Surrogate-model predictions for materials that may not exist (not calculations).

ML-r2SCAN+rVV10 run on Zr2SiAsTe2 bilayer (remark: this method failed a lab check) finished: work of separation = 0.41 J/m²